Machine-learning estimates, not calculations

* film of Aem2 Ta₃S₂ (010) on F4̄3m AlP (100): surrogate r2SCAN+rVV10 (remark: this method failed a lab check: work of separation) interface separation energy 0.4 J m⁻²
* film of Cmc2₁ MoP₂ (010) on F4̄3m GaN (100): surrogate r2SCAN+rVV10 (remark: this method failed a lab check: work of separation) interface separation energy 2.7 J m⁻²
* P4/mmm FePd(001) on I41/a CaMoO4(001): surrogate r2SCAN+rVV10 (remark: this method failed a lab check: work of separation) interface separation energy 2 J m⁻²
* film of Pm3̄m SrMnO₃ (100) on Fd3̄m MgSc₂S₄ (100): surrogate r2SCAN+rVV10 interface separation energy 1.8 J m⁻²
* Pnma SrSnO3(010) on Immm K2PtS2(001): surrogate r2SCAN+rVV10 interface separation energy 0.6 J m⁻²
* La (001) bonded to Ta-terminated tungsten carbide-type TaN (101̄2): surrogate r2SCAN+rVV10 (remark: this method has passed no lab check, and failed one on pairs that react) work of interfacial separation per unit area 2.7 J m⁻²
* Cu(111) on Si2N2O(110) (sinoite structure): surrogate r2SCAN+rVV10 (remark: this method failed its lab check) work of interfacial separation per unit area 1.7 J m⁻²
* Ni (111) bonded to ZnWO₄ (010): surrogate r2SCAN+rVV10 (remark: this method failed a lab check: a work of adhesion's change between two substrates) work of interfacial separation per unit area 1.2 J m⁻²
* P212121 BeO2H2(101) on R-3 Te4O9(0001): surrogate r2SCAN+rVV10 interface separation energy 0.4 J m⁻²
* film of I4₁md NbAs (001) on Fm3̄m ThP (100): surrogate r2SCAN+rVV10 interface separation energy 2.8 J m⁻²
* Li (110) bonded to NbB (111): surrogate r2SCAN+rVV10 (remark: this method has passed no lab check, and failed one on pairs that react) work of interfacial separation per unit area 2.2 J m⁻²
* I4/mcm Hf2Si(101) on Fm-3m TaC(100): surrogate r2SCAN+rVV10 interface separation energy 3.1 J m⁻²